Rough figures, taken from calculations and perturbed at random

{"formula": "aluminium nitride (AlN)", "case": "Si_Al–Si_Al", "xc": "approximate HSE06 hybrid DFT", "remark": "at or just beyond a band edge in HSE06", "(0/2-) thermodynamic transition level below the conduction band edge [eV]": 0.2}
{"formula": "rhombohedral perovskite lanthanum aluminium oxide", "case": "N_O–V_O", "xc": "approximate HSE06 hybrid DFT", "(2+/1+) thermodynamic transition level below the conduction band edge [eV]": 3.49}
{"formula": "4H-SiC", "sg": "P63mc", "case": "Ti on Si's site next to interstitial N", "xc": "approximate HSE06 hybrid DFT", "remark": "Ti_Si–N_i can rearrange into a lower defect", "(2+/1+) thermodynamic transition level below the conduction band edge [eV]": 2.81}
{"formula": "zinc-blende GaSb", "sg": "F-43m", "case": "Ga on Sb's site", "xc": "approximate HSE06 hybrid DFT", "remark": "Ga_Sb(-1) may not be converged", "(1-/2-) thermodynamic transition level below the conduction band edge [eV]": 1.17}
{"formula": "monoclinic zirconium(IV) oxide", "case": "Hf_Zr–F_i", "xc": "approximate HSE06 hybrid DFT", "remark": "Hf_Zr–F_i can rearrange into a lower defect", "(0/1-) thermodynamic transition level below the conduction band edge [eV]": 4.45}
{"formula": "h-boron nitride", "sg": "P6_3/mmc", "case": "Al_B–Be_B", "xc": "approximate HSE06 hybrid DFT", "(1+/0) thermodynamic transition level below the conduction band edge [eV]": 5.43}
{"formula": "hexagonal lanthanum sesquioxide", "case": "Si_La–V_O", "xc": "approximate HSE06 hybrid DFT", "(3+/2+) thermodynamic transition level below the conduction band edge [eV]": 1.48}
{"formula": "bixbyite In2O3", "sg": "Ia-3", "case": "Mo on In's site next to a vacancy of In", "xc": "approximate HSE06 hybrid DFT", "remark": "at or just beyond a band edge in HSE06", "(0/1-) thermodynamic transition level below the conduction band edge [eV]": 0.07}
{"formula": "monoclinic hafnium(IV) oxide", "case": "Sc_Hf–Sr_Hf", "xc": "approximate HSE06 hybrid DFT", "remark": "the host may rearrange around Sc_Hf–Sr_Hf(-1)", "(1-/3-) thermodynamic transition level below the conduction band edge [eV]": 3.67}
{"formula": "α-aluminum(III) oxide", "sg": "R-3c", "case": "C_O–Zr_Al", "xc": "approximate HSE06 hybrid DFT", "remark": "C_O–Zr_Al(-2) is lower with its parts further apart; C_O–Zr_Al(-2) has rearranged away from the named sites; the host may rearrange around C_O–Zr_Al(-2)", "(1-/2-) thermodynamic transition level below the conduction band edge [eV]": 0.74}
{"formula": "CaF2", "sg": "Fm-3m", "case": "O on F's site next to interstitial H", "xc": "approximate HSE06 hybrid DFT", "(0/2-) thermodynamic transition level below the conduction band edge [eV]": 1.84}
{"formula": "2H-moly disulfide", "sg": "P6_3/mmc", "case": "Re_Mo–V_S", "xc": "approximate HSE06 hybrid DFT", "(1+/0) thermodynamic transition level below the conduction band edge [eV]": 2.15}
{"formula": "α-quartz silicon(IV) oxide", "sg": "P3_221", "case": "N_O–Sn_Si", "xc": "approximate HSE06 hybrid DFT", "remark": "the host may rearrange around N_O–Sn_Si(+2)", "(2+/1+) thermodynamic transition level below the conduction band edge [eV]": 7.13}